# Predictions of a model fitted to DFT for real and hypothetical materials (not calculations)

crystal, symmetry, case, method, mean lattice thermal conductivity with one isotope of each element at 300 K by the Boltzmann equation in r2SCAN [W/(m K)]
triclinic IrOsSiP7, P1, temperature: 300, ML-r2SCAN meta-GGA, 30.7